Formula	Symmetry	Method	Mean vibrational frequency [cm⁻¹]
TiGe	P2₁3, No. 198	ML-r2SCAN	192